| compound | space group | case | theory | remark | result |
|---|---|---|---|---|---|
| body-centered tetragonal In | - | Cu as a dilute alloying solute | ML-DFT (r2SCAN) | - | E<sub>sol</sub> relative to the pure solute element 0.77 eV |
| KAl(MoO3)2 | R3 | - | ML-HSE06+D3 | - | E<sub>form</sub> -2.24 eV per atom |
| non-crystalline Si<sub>14</sub>B<sub>44</sub>Te<sub>42</sub> (at.%) | - | - | an ML model of a learned potential | - | mass density (ρ) 4.33 g/cm^3 |
| In0.3125Ga0.6875P0.4375Sb0.5625/Al0.5Ga0.5As0.5625Sb0.4375 on InP(001) | - | - | ML-HSE06 + spin-orbit coupling | this method failed a lab check | barrier height for electrons going from the first layer to the second layer 0.33 eV |
| cubic GaCaGe | #198 | Ge/Ga site exchange, charge: 0 | ML-DFT (r2SCAN) | - | formation energy of a close antisite pair 0.36 eV |
| rhombohedral Ir<sub>3</sub>Pm<sub>4</sub>N<sub>2</sub>O<sub>6</sub> | #166 | - | ML-rev-vdW-DF2 | 4f levels left out | estimated E<sub>g</sub> 0.00 eV |
| trigonal Y<sub>4</sub>CaSi<sub>3</sub>O<sub>13</sub> | #147 | Zr atom occupying an Y lattice site | ML-r2SCAN with HSE06 band edges | further charges may be stable | (+1/0) charge transition level above the VBM 5.44 eV |
| cubic CuIrCoSi | #216 | - | ML-DFT (r2SCAN) | - | modulus of elasticity in shear 82 GPa |